Machine-learning estimates, not calculations

## monoclinic HfO2 [P21/c], Ba on Hf's site next to Fe on Hf's site
surrogate HSE06 hybrid DFT results
binding energy (neutral pair from neutral constituents, > 0 is attractive): 1.2 eV

## rutile SnO2 [P42/mnm], vacancy of Sn next to interstitial Li
surrogate HSE06 hybrid DFT results
binding energy (V_Sn⁻³ + Li_i⁺¹ → (V_Sn-Li_i)⁻², > 0 is attractive): 3.06 eV

## CdTe (cadmium telluride), migration of the carbon interstitial, q = +4
ML-estimated r2SCAN meta-GGA results
migration barrier: 1.25 eV

## 4H-SiC [P63mc], vanadium (V, which isn't a vacancy) on C's site next to interstitial Co
surrogate HSE06 hybrid DFT results
remark: shallow levels aren't counted
Ec − ε(+1/0): 1.14 eV

## alpha-alumina, nitrogen–tungsten defect pair (N_O–W_Al)
estimated HSE06 hybrid DFT results
binding energy (N_O⁺³ + W_Al⁺³ → (N_O-W_Al)⁺⁶, > 0 is attractive): -2.71 eV

## HfZrO4 (HZO) [Pc], lithium–lithium defect pair (Li_i–Li_i), atomically ordered alloy
ML-predicted HSE06 hybrid DFT results
binding energy (Li_i⁻¹ + Li_i⁰ → (Li_i-Li_i)⁻¹, > 0 is attractive): 0.34 eV

## Ge (germanium), sulfur–zinc defect pair (S_Ge–Zn_Ge)
ML-estimated HSE06 hybrid DFT results
binding energy (S_Ge⁺² + Zn_Ge⁻² → (S_Ge-Zn_Ge)⁰, > 0 is attractive): 1.73 eV

## ZnTe (zinc telluride), migration of the cobalt interstitial, q = +1
ML-predicted HSE06 hybrid DFT results
migration barrier: 0.5 eV